compound & symmetry & theory & elastic modulus c$_{13}$ [GPa] \\
\hline
TeRu3Al4 & P4/mmm & ML-DFT (r2SCAN) & 70 \\
trigonal Pt$_{4}$Ti$_{2}$Mo$_{3}$ & P$\bar{3}$m1 & ML-DFT (r2SCAN) & 158 \\
tetragonal GdCrSi & P4/nmm & ML-DFT (r2SCAN) & 47 \\
triclinic CaScF$_{5}$ & P1 & ML-DFT (r2SCAN) & 47 \\
rhombohedral ICa$_{3}$Mg$_{8}$ & R3m & ML-DFT (r2SCAN) & 18 \\
monoclinic Ba$_{2}$Ag$_{3}$Sn$_{2}$ & C2/m & ML-DFT (r2SCAN) & 26 \\
rhombohedral Y$_{2}$Na$_{2}$Te & R$\bar{3}$m & ML-DFT (r2SCAN) & 9 \\
monoclinic C$_{17}$H$_{17}$NO & P2$_{1}$ & ML-r2SCAN+rVV10 & 8 \\
trigonal nickel pyroarsenate & P3m1 & ML-r2SCAN+U & 78 \\
AgCuNiH6 & P-31c & ML-r2SCAN+U & 51 \\
tetragonal Sc$_{2}$IrHf$_{8}$ & P4/mmm & ML-DFT (r2SCAN) & 76 \\
Zr6Ag2GeSe11S4 & P2/c & ML-DFT (r2SCAN) & 29 \\
tetragonal AlGaNiPd$_{4}$Au$_{4}$ & P4/mmm & ML-DFT (r2SCAN) & 156 \\
hexagonal TbRhIn & P$\bar{6}$2m & ML-DFT (r2SCAN) & 93 \\
Ru$_3$CeP$_2$ & P6/mmm & ML-DFT (r2SCAN) & 139 \\
monoclinic Ba$_{3}$Ca$_{3}$ZnAu$_{2}$ & Pm & ML-DFT (r2SCAN) & 16 \\